B14H14I4O4Zn [#9]; ML-r²SCAN+rVV10; estimated band gap E_g 3.5 eV